Rough figures, taken from calculations and perturbed at random

| crystal | symmetry | case | functional | remark | result |
|---|---|---|---|---|---|
| bixbyite In2O3 | - | C atom occupying an O site next to Zr on the In site | approximate HSE06 | C_O–Zr_In(+7) may not be converged; the host may rearrange around C_O–Zr_In(+5); C_O–Zr_In(+5) may not be converged | +7/+5 charge-state transition energy above the VBM 0.69 eV |
| Hf0.5Zr0.5O2 in hafnia's polar orthorhombic form, with Hf and Zr in alternate (001) planes | - | complex of substitutional La on the Hf sublattice and a Sr_Hf substitution | approximate HSE06 | the host may rearrange around La_Hf–Sr_Hf(+1) | ε(+1/0) − E_V 0.63 eV |
| InGaZnO4 | P2/m | missing indium atom beside a silicon atom occupying a gallium site, an ordered alloy | approximate HSE06 | Si_Ga–v_In can rearrange into a lower defect | -1/-2 level relative to the VBM 1.4 eV |
| β-Si3N4 | - | complex of Al in place of one Si atom and substitutional C on the Si sublattice | approximate HSE06 | - | transition level for 0/-1 relative to the VBM 1.75 eV |
| cubic GaAs | - | O occupying one As site and Ga at a site normally held by As on neighbouring sites | approximate HSE06 | the host may rearrange around Ga_As–O_As(-3); at or just beyond a band edge in HSE06 | energy of the -1/-3 transition above the valence band top 1.28 eV |
| In0.5Ga0.5As, with In and Ga in alternate (001) planes (the real alloy is mostly random) | - | indium vacancy | approximate HSE06 | v_In can rearrange into a lower defect | transition level above valence band (0/-1) -0.42 eV |
| ZB InP | - | vacancy on the P site | approximate HSE06 | - | transition level above valence band (+3/+1) -0.06 eV |
| monoclinic HfO2 | P21/c | Lu atom occupying a Hf site next to Ta at a Hf site | approximate HSE06 | - | energy of the -1/-2 transition above the valence band top 4.77 eV |
| α-quartz SiO2 | - | Si vacancy next to one Li atom in an interstitial position | approximate HSE06 | the host may rearrange around v_Si–Li_i(+1); the host may rearrange around v_Si–Li_i(0) | +1/0 thermodynamic level (from VBM) 1.96 eV |
| baddeleyite (ZrO2) | - | Cl on O's site next to Ga on Zr's site | approximate HSE06 | - | E(0/-2) − E_VBM 5.3 eV |
| alpha-Al2O3 | R-3c | nearest-neighbour configuration of Ge on the Al sublattice and the Al vacancy | approximate HSE06 | Ge_Al–v_Al can rearrange into a lower defect | position of the -1/-2 level above the VBM 2.56 eV |
| hexagonal La2O3 | - | zirconium substituting for lanthanum paired with a vacancy on the lanthanum site | approximate HSE06 | - | transition level above valence band (-2/-3) 5.03 eV |